These calculated values have been blurred a little, so none is exact

Task: estimate the approximate r2SCAN meta-GGA result for interstitial Br diffusion in zinc-blende CdTe (charge state +1).
Answer: migration barrier for 3D diffusion 0.2 eV

Q: What does approximate HSE06 hybrid DFT give for a defect pair of a Si dopant on a Ga site and a N dopant on an O site in monoclinic Ga2O3?
A: The E_bind (energy cost of separating the pair) for neutral defects is 2.11 eV.

Q: What does approximate HSE06 hybrid DFT give for interstitial In diffusion in rock-salt MgO (charge state +1)?
A: The migration barrier for 3D diffusion is 0.96 eV.

Q: What does approximate HSE06 hybrid DFT give for a defect pair of a S dopant on an O site and an In dopant on a Hf site in monoclinic HfO2 (remark: a level of In_Hf–S_O may be missing)?
A: The E_bind (energy cost of separating the pair) for In_{Hf}^-1 + S_{O}^+2 → (In_{Hf}–S_{O})^+1 is 0.97 eV.

Q: What does approximate HSE06 hybrid DFT give for a defect pair of a W dopant on a Hf site and an Al dopant on a Zr site in HfZrO4 in Pc (ordered alloy phase)?
A: The E_bind (energy cost of separating the pair) for Al_{Zr}^-1 + W_{Hf}^0 → (Al_{Zr}–W_{Hf})^-1 is 0.33 eV.

Q: What does approximate HSE06 hybrid DFT give for a defect pair of a N vacancy and a F dopant on an O site in Si2N2O in Cmc21 (remark: F_O–v_N can rearrange into a lower defect)?
A: The (−1/−2) double acceptor level above the valence band is 4.56 eV.

Task: estimate the approximate HSE06 hybrid DFT result for Si on Y's site next to a vacancy of O in cubic Y2O3 in Ia-3.
Answer: E_bind (energy cost of separating the pair) for neutral defects 1.45 eV

Q: What does approximate HSE06 hybrid DFT give for Mg on In's site next to Zr on In's site in bixbyite In2O3 in Ia-3?
A: The E_bind (energy cost of separating the pair) for Mg_{In}^0 + Zr_{In}^+1 → (Mg_{In}–Zr_{In})^+1 is 0.43 eV.